Predictions of a model fitted to DFT for possibly hypothetical materials (not simulated directly)

| formula | symmetry | functional | remark | estimated VBM–CBM gap [eV] |
|---|---|---|---|---|
| MgCrAs | No. 129 | ML-DFT-HSE06 | - | 0.00 |
| Sb2S5 (antimonic sulfide) | No. 4 | ML-DFT-HSE06 | - | 2.19 |
| C24H24ReN6O10 | No. 2 | ML-DFT-HSE06 | - | 2.64 |
| ErEuI6O18 | No. 14 | ML-DFT-HSE06 | 4f levels left out | 3.10 |
| BaNb2O4 | Pmmn | ML-DFT-HSE06 | - | 1.55 |
| B11H13N2O5AsZn | No. 4 | ML-DFT-HSE06 | - | 4.07 |
| IrMnS4 | P21/c | ML-DFT-HSE06 | - | 0.63 |
| SrCa(O2)2 | R-3 | ML-DFT-HSE06 | - | 5.17 |
| LaBaAs2Se6 | No. 14 | ML-DFT-HSE06 | - | 1.61 |
| SnRhP | No. 31 | ML-DFT-HSE06 | - | 0.00 |
| PuSrCs2O6 | No. 225 | ML-DFT-HSE06 | - | 2.39 |
| Na6Ag9Sb5 | Immm | ML-DFT-HSE06 | - | 0.00 |